Output of a DFT surrogate for materials that may not exist.

monolayer BiOBr/Ta2Se / ML-r2SCAN+rVV10 / unrelaxed work of separation: 0.27 J/m²
GaAsSb (Sb content 31.25%)–Al0.3125Ga0.6875As0.8125P0.1875 heterointerface grown on Zn0.875Cd0.125Se(001) / ML-HSE06 with spin–orbit coupling (remark: this method failed a lab check) / electron barrier from the first layer into the second: 0.26 eV
glassy 43.5SiO2-17.6Al2O3-28.2MgO-10.6TiO2 (mol%) / ML-r²SCAN (remark: a learned potential made the glass) / estimated gap with tail states: 3.32 eV
Cd2NiO4 (cadmium nickel oxide) (P4122), calculated at 300 K / ML-r2SCAN+U+rVV10 / isotopically pure lattice thermal conductivity: 7.3 W/(m K)
glassy 82.4CaO-17.6Al2O3 (mol%) / ML-r2SCAN with HSE06's shift (remark: a learned potential made the glass; this method failed a lab check) / estimated Tauc gap: 4.88 eV
Zr3P (zirconium phosphide) (Cmcm) / ML-GGA-PBEsol / bulk modulus: 128 GPa
amorphous SiO2–HfO2 dielectric stack whose thulium oxide interlayer contains 3.6×10¹⁴ cations per square centimetre / ML-r²SCAN (remark: a learned potential made the glass; this method failed a lab check; the HfO2 is largely crystalline) / threshold shift: -0.244 V
CdCu2GeS2Te2 (Fmm2), V_Cd, at the allowed chemical potentials that minimize its formation energy / ML-r2SCAN+rVV10 with HSE06 band edges (remark: further charges may be stable) / formation energy with Fermi level in mid gap: 0.65 eV